formula & space group & system & functional & result \\
\hline
SrAuHg4 & P-6 & - & ML-DFT-r2SCAN & Drude plasma energy ħΩ_p 4.04 eV \\
HgAg2GeS4 & Pna2_1 & V(S) (q = 0), under sulfur-rich conditions & ML-DFT-r2SCAN & formation energy E_f 1.45 eV \\